Surrogate-model predictions

P63/m Nb3S4(11-20) on P-6m2 MoP(10-11) by ML-estimated r²SCAN+rVV10 → work of separation 2.14 J m⁻²
ThN(100) (Fm-3m)/InGaAs2(100) (P-4m2) [zincblende (110)] stack by ML-estimated r²SCAN+rVV10 (remark: this method failed a lab check: work of separation) → work of separation 1.43 J m⁻²
CaNb2O6(100) (Pbcn)/AlP(110) (F-43m) stack by ML-estimated r²SCAN+rVV10 → work of separation 0.47 J m⁻²
AgMg(110)/B2O3(01−11) (trigonal boria structure) interface by ML-estimated r²SCAN+rVV10 (remark: this method failed a lab check: a work of adhesion's change between two substrates) → work of separation 0.46 J m⁻²
Co(111) (Fm-3m)/BaAg2(011) (Imma) stack by ML-estimated r²SCAN+rVV10 → work of separation 1.91 J m⁻²
KH(110) (Fm-3m)/InGaO3(11-20) (P63/mmc) stack by ML-estimated r²SCAN+rVV10 → work of separation 1.41 J m⁻²
SrCuAs(10-10) (P63/mmc)/TlBiS2(10-14) (R-3m) stack by ML-estimated r²SCAN+rVV10 → work of separation 1.09 J m⁻²
Fm-3m VN(100) on P4/nmm Ta2Se(001) by ML-estimated r²SCAN+rVV10 → work of separation 0.78 J m⁻²